Machine-learning estimates for known or invented materials (not simulated directly)

| formula | symmetry | system | method | remark | result |
|---|---|---|---|---|---|
| Ca₅Ge₃O₁₁ | P-1 | N incorporated on the O sublattice, under the most favorable growth conditions for the defect | ML-r2SCAN with HSE06 band edges | further charges may be stable | defect formation energy E^f for a mid-gap Fermi level 2.05 eV |
| MoSe₄W | P-6m2 | native Mo interstitial, under the most favorable growth conditions for the defect | ML-r2SCAN+rVV10 with HSE06 band edges | further charges may be stable | defect formation energy E^f for a mid-gap Fermi level 4.26 eV |
| BaLi₂Se₂ | I4/mmm | interstitial P atom | an ML model of the study of a defect (r2SCAN, against HSE06's band edges) | further charges may be stable | ΔH_f of the defect at E_F = E_VBM + E_g/2 in its most favorable growth limit 2.45 eV |
| AlN | P6₃mc | Ti incorporated on the Al sublattice | an ML model of the study of a defect (r2SCAN, against HSE06's band edges, with one trapped carrier's self-interaction removed) | further charges may be stable | ΔH_f of the defect at E_F = E_VBM + E_g/2 in its most favorable growth limit 1.05 eV |
| BeLiSb | F-43m | Al incorporated on the Be sublattice, under the most favorable growth conditions for the defect | ML-r2SCAN with HSE06 band edges | further charges may be stable | defect formation energy E^f for a mid-gap Fermi level 0.80 eV |
| AgCoLi₄NiO₅ | P2/m | N incorporated on the O sublattice | an ML model of the study of a defect (r2SCAN, against HSE06's band edges, with one trapped carrier's self-interaction removed) | further charges may be stable | ΔH_f of the defect at E_F = E_VBM + E_g/2 in its most favorable growth limit 4.12 eV |
| FeSbSe | P2₁/c | F incorporated on the Se sublattice, under the most favorable growth conditions for the defect | ML-r2SCAN with HSE06 band edges | further charges may be stable | defect formation energy E^f for a mid-gap Fermi level 2.06 eV |
| BaMo4O8(PO4)2 | I-42m | interstitial H, in the growth that favours it most | ML-r2SCAN with HSE06 band edges | further charges may be stable | defect formation energy E^f for a mid-gap Fermi level 1.09 eV |
| O₂Zr | P2₁/c | Pt incorporated on the Zr sublattice | an ML model of the study of a defect (r2SCAN, against HSE06's band edges) | further charges may be stable | ΔH_f of the defect at E_F = E_VBM + E_g/2 in its most favorable growth limit 1.65 eV |
| Al₂BeMgN₆Si₂ | P2₁ | interstitial Cu atom | an ML model of the study of a defect (r2SCAN, against HSE06's band edges, with one trapped carrier's self-interaction removed) | further charges may be stable | ΔH_f of the defect at E_F = E_VBM + E_g/2 in its most favorable growth limit 4.59 eV |
| B2SeS | R3m | Sc on B's site | an ML model of the study of a defect (r2SCAN+rVV10, against HSE06's band edges) | further charges may be stable | ΔH_f of the defect at E_F = E_VBM + E_g/2 in its most favorable growth limit 2.90 eV |
| CdTe₂Zn | P-4m2 | vacancy on the Te sublattice, under the most favorable growth conditions for the defect | ML-r2SCAN+rVV10 with HSE06 band edges | further charges may be stable | defect formation energy E^f for a mid-gap Fermi level 1.74 eV |
| Ag₂Al₂SeTe₃ | C2 | Al antisite on the Ag site, under the most favorable growth conditions for the defect | ML-r2SCAN+rVV10 with HSE06 band edges | further charges may be stable | defect formation energy E^f for a mid-gap Fermi level 1.87 eV |
| Br₆NaTlZr | P-31c | interstitial F atom | an ML model of the study of a defect (r2SCAN+rVV10, against HSE06's band edges) | further charges may be stable | ΔH_f of the defect at E_F = E_VBM + E_g/2 in its most favorable growth limit 0.72 eV |
| InP | P6₃mc | interstitial H atom | an ML model of the study of a defect (r2SCAN+rVV10, against HSE06's band edges) | further charges may be stable | ΔH_f of the defect at E_F = E_VBM + E_g/2 in its most favorable growth limit 1.73 eV |
| Si2BP | I-42d | interstitial Li | an ML model of the study of a defect (r2SCAN, against HSE06's band edges) | further charges may be stable | ΔH_f of the defect at E_F = E_VBM + E_g/2 in its most favorable growth limit 0.87 eV |
| NaO₃RbSe | P-3m1 | Ba incorporated on the Na sublattice, under the most favorable growth conditions for the defect | ML-r2SCAN with HSE06 band edges | further charges may be stable | defect formation energy E^f for a mid-gap Fermi level 1.29 eV |
| wurtz-stannite AgCd₂GaS₄ | - | interstitial H atom, under the most favorable growth conditions for the defect | ML-r2SCAN with HSE06 band edges | further charges may be stable | defect formation energy E^f for a mid-gap Fermi level 1.16 eV |
| Ba₃Ce₂O₇ | I4/mmm | native Ce interstitial, under the most favorable growth conditions for the defect | ML-r2SCAN with HSE06 band edges | further charges may be stable | defect formation energy E^f for a mid-gap Fermi level -0.02 eV |
| LaSiO3 | P21/c | Ni on La's site, in the growth that favours it most | ML-r2SCAN with HSE06 band edges | further charges may be stable | defect formation energy E^f for a mid-gap Fermi level 2.15 eV |
| HgLaRbS₃ | Cmcm | native S interstitial, under the most favorable growth conditions for the defect | ML-r2SCAN with HSE06 band edges | further charges may be stable | defect formation energy E^f for a mid-gap Fermi level 1.03 eV |
| HgMgSe₂ | I-42d | Ge incorporated on the Se sublattice, under the most favorable growth conditions for the defect | ML-r2SCAN with HSE06 band edges | further charges may be stable | defect formation energy E^f for a mid-gap Fermi level 2.61 eV |
| F₆LiSb | R-3 | Si incorporated on the Sb sublattice, under the most favorable growth conditions for the defect | ML-r2SCAN with HSE06 band edges | further charges may be stable | defect formation energy E^f for a mid-gap Fermi level 0.61 eV |
| BiNbO₅ | P2 | native O interstitial, under the most favorable growth conditions for the defect | ML-r2SCAN with HSE06 band edges | further charges may be stable | defect formation energy E^f for a mid-gap Fermi level 1.77 eV |
| AlNbO₈Sr₄ | P2₁/c | Nd incorporated on the Sr sublattice, under the most favorable growth conditions for the defect | ML-r2SCAN with HSE06 band edges | further charges may be stable | defect formation energy E^f for a mid-gap Fermi level -1.35 eV |
| CdP₄ | P4₁2₁2 | S incorporated on the P sublattice, under the most favorable growth conditions for the defect | ML-r2SCAN with HSE06 band edges | further charges may be stable | defect formation energy E^f for a mid-gap Fermi level 1.16 eV |
| CdGaLiS₄ | I-4 | Li antisite on the Ga site, under the most favorable growth conditions for the defect | ML-r2SCAN with HSE06 band edges | further charges may be stable | defect formation energy E^f for a mid-gap Fermi level 1.22 eV |
| Li₄P₂Sr | R-3m | Zn incorporated on the Li sublattice, under the most favorable growth conditions for the defect | ML-r2SCAN with HSE06 band edges | further charges may be stable | defect formation energy E^f for a mid-gap Fermi level 0.36 eV |
| AsO₆PrTe | P4mm | vacancy on the Pr sublattice, under the most favorable growth conditions for the defect | ML-r2SCAN with HSE06 band edges | further charges may be stable | defect formation energy E^f for a mid-gap Fermi level 2.67 eV |
| MgO₂Zn | P3m1 | Li incorporated on the Mg sublattice | an ML model of the study of a defect (r2SCAN, against HSE06's band edges, with one trapped carrier's self-interaction removed) | further charges may be stable | ΔH_f of the defect at E_F = E_VBM + E_g/2 in its most favorable growth limit 0.61 eV |
| Br₆PbPt | C2/c | Ru incorporated on the Pt sublattice | an ML model of the study of a defect (r2SCAN+rVV10, against HSE06's band edges) | further charges may be stable | ΔH_f of the defect at E_F = E_VBM + E_g/2 in its most favorable growth limit 0.48 eV |
| AsIIn₂O₄ | P-1 | C incorporated on the O sublattice | an ML model of the study of a defect (r2SCAN+rVV10, against HSE06's band edges) | further charges may be stable | ΔH_f of the defect at E_F = E_VBM + E_g/2 in its most favorable growth limit 4.70 eV |